Ce(111) bonded to SnO2(101) | ML-r2SCAN+rVV10 (remark: this method failed a lab check) | interfacial cleavage energy: 4.30 J m-2
Al3Sc(111) bonded to SrMoO4(112) | ML-r2SCAN+rVV10 (remark: this method failed a lab check) | interfacial cleavage energy: 0.91 J m-2